{"compound": "TaTe₂ deposited on InAlAs₂ (001)", "method": "ML-r2SCAN", "interface energy [J/m²]": 0.7}
{"compound": "ErAu deposited on AlSb (110)", "method": "ML-r2SCAN", "interface energy [J/m²]": 0.1}
{"compound": "Ti₃SiC₂ deposited on Si (110)", "method": "ML-r2SCAN", "interface energy [J/m²]": 0.5}
{"compound": "TiN deposited on 6H-SiC (0001)", "method": "ML-r2SCAN", "interface energy [J/m²]": 1.1}
{"compound": "LaCo₅ deposited on H-terminated diamond (111)", "method": "ML-r2SCAN", "interface energy [J/m²]": 0.3}
{"compound": "NiAl deposited on ZnS (001)", "method": "ML-r2SCAN", "interface energy [J/m²]": 1.2}
{"compound": "NiSi₂ deposited on GaAs (100)", "method": "ML-r2SCAN", "interface energy [J/m²]": 0.9}
{"compound": "Ru2B3 on Ge(001)", "method": "ML-r2SCAN", "interface energy [J/m²]": 1.3}
{"compound": "VPd₂ deposited on Ga₂AsSb (110)", "method": "ML-r2SCAN", "interface energy [J/m²]": 0.0}
{"compound": "Fe3N on Si(001)", "method": "ML-r2SCAN", "interface energy [J/m²]": 2.2}
{"compound": "LaRu2 on AlN(10-10)", "method": "ML-r2SCAN", "interface energy [J/m²]": 1.4}
{"compound": "Zn on diamond(111)", "method": "ML-r2SCAN", "interface energy [J/m²]": 3.3}
{"compound": "NbIr3 on GaP(001)", "method": "ML-r2SCAN", "interface energy [J/m²]": 1.0}
{"compound": "Ti2Ga3 on ZnO(0001)", "method": "ML-r2SCAN", "interface energy [J/m²]": -1.9}
{"compound": "Nb₃Sb deposited on Si (100), with interfacial In", "method": "ML-r2SCAN", "interface energy [J/m²]": 0.9}
{"compound": "ZrOs2 on Ge(111)", "method": "ML-r2SCAN", "interface energy [J/m²]": 0.5}